Note: every value here is a machine-learned estimate of the named method's result; none was calculated or measured. Some random noise has been added.

What does ML-predicted DFT (r2SCAN) give for the relaxed film-substrate work of separation of LiTaO<sub>3</sub>(10-10) covered first with an amount of F equivalent to 0.83 ML and then with Nb(110) (remark: not checked against measurements)? 0.5 J/m².
Result for Rh(111)/LiNbO<sub>3</sub>(11-20) with Cl at a dose of 1.2e15 cm^-2 between film and substrate (remark: not checked against measurements), ML-predicted DFT (r2SCAN) level, relaxed separation work (lower of the values for leaving the impurity on the film or on the substrate): about 0.18 J/m².
The value we adopt for the ML-predicted DFT (r2SCAN) work of separation (relaxed, with the impurity staying on whichever surface gives the lower energy) of K(110) on TiSi(001) with N at a dose of 3.5e14 cm^-2 trapped beneath the film (remark: not checked against measurements) is 0.91 J/m².
Density functional theory with ML-predicted r²SCAN+rVV10 puts the work of adhesion (energy per area to part the interface into relaxed surfaces, leaving the impurity where the energy is lower) for quartz-structured SiO<sub>2</sub>(0001) coated with Rh(001), with F at 8.8 atoms per nm² at the boundary (remark: this method failed a lab check: a work of adhesion's change between two substrates) at 0.4 J/m².
Checked the ML-predicted DFT (r2SCAN) work of separation after relaxation for Au(111) in contact with TiN(110) across an interface containing B impurities at 2.0e14 cm⁻² (remark: not checked against measurements) and got 1.8 J/m².
The ML-predicted DFT (r2SCAN) functional places the impurity-modified work of separation for Sn(100)/CoSi<sub>2</sub>(110) with C impurities at 7.5e14 cm⁻² between film and substrate (remark: not checked against measurements) at 1.0 J/m².
The relaxed separation energy per unit area obtained with ML-predicted r²SCAN+rVV10 for Sr(001) on Zr-terminated ZrB<sub>2</sub>(0001) with 11.5 Mg atoms per square nanometre between them (remark: this method has passed no lab check, and failed one on pairs that react) is 1.1 J/m².
Question: For Mg(0001) bonded to B-terminated VB<sub>2</sub>(0001) with 2.0 H atoms per square nanometre in between (remark: this method has passed no lab check, and failed one on pairs that react), what is the work of separation (relaxed separated slabs minus the joined interface, per unit area, with the impurity on its preferred side) in ML-predicted r²SCAN+rVV10? Answer: 2.7 J/m².
For Li<sub>2</sub>O(110) covered first with 0.20 ML of N and then with Zn(0001) (remark: this method failed a lab check: a work of adhesion's change between two substrates), the film-substrate work of separation (including relaxation, with the impurity remaining on the surface where it is more stable) expected from ML-predicted r²SCAN+rVV10 is 1.1 J/m².
Using ML-predicted DFT (r2SCAN), we find that the relaxed film-substrate work of separation for LaAlO<sub>3</sub>(10-14) covered first with 4.9 atoms/nm² of Cr and then with Ag(111) (remark: not checked against measurements) is 0.97 J/m².
